Estimates, from a fitted model

In what follows, the ML-estimated modulus of rigidity of ErTiSi0.08Ge0.92 is taken as 54 GPa.

Lab notebook, p. 12: Co31Ir20 (#140), ML-estimated c-axis length = 6.17 Å

// K5(PO4)Te: ML-estimated Debye temperature Θ_D is 210 K

Figure 3. Structure of O8Si2Sr3Zn, whose ML-estimated volume per atom is 13.10 Å³.